Estimates, from a fitted model

Table. ML-estimated E_g [eV].
EuF2.82Br0.18 | 3.94
MgS₇Si₂Sr₂ | 4.04
C₂CoN₇Sr₆ | 1.71
Cmcm BaPrIO2 | 4.38
Ti0.8Cr0.2O2 | 2.20
lanthanum dysprosium sulfide (La₇DyS₁₂) | 2.40
Cc AsCs₃Nb₂S₁₁ | 2.00
rubidium neodymium zinc selenide (Rb₃NdZn₃Se₆) | 2.59
Na₂SrGeS₃.₄Se₀.₆ | 3.42
Gd4AlSbS9 | 2.32
P3₂21 BaCa₂GeS₄ | 2.85
Ba2Na3Nb3Ga4O17 | 3.82
indium gallium arsenide (In₀.₈₇Ga₀.₁₃As) | 0.49
BaZr0.85Fe0.15O3 | 2.91
magnesium silver gallium selenide (Mg₂AgGaSe₄) | 2.45
GeLiO₄Tb | 5.45
R-3m Ni0.96Cu0.04Br2 | 2.65
Cl₃H₄NPb | 4.05
As₃LiPbS₆ | 1.93
FeCl₁.₅Br₀.₅ | 3.62
Re0.001WSe1.999 | 1.53
K3AgGeAs2 | 1.37
zinc cobalt oxide (Zn₀.₉₂Co₀.₀₈O) | 3.27
PrMgMn3AsO7 | 2.90
indium gallium aluminum phosphide (In₀.₅₃Ga₀.₃₇Al₀.₁P) | 2.01
Cs₂AgBi₀.₂Sb₀.₈Br₆ | 2.14
C2/m AsCrS₃ | 1.08
SmSr₀.₁Ca₀.₉B₅O₁₀ | 6.82
RbClO2F2 | 6.83
Na₂CuV₁.₉As₀.₁O₇ | 2.00
Ga₆P₅Sb | 1.81
WS₀.₈₁Se₁.₁₉ | 1.80